A fitted model's guesses for materials that may not exist.

At the ML-r2SCAN with hybrid band edges level, a-Sc0.7Al0.3O1.5 on 4H-SiC (remark: a learned potential made the glass; this method failed a lab check) shows a conduction-band offset ΔE_c (Sc0.7Al0.3O1.5 relative to 4H-SiC) of 0.89 eV. At the ML-r²SCAN level, the (112) surface of Lu5Zn4Zr10O20 (C2/m) shows a surface energy γ of 1.30 J m⁻².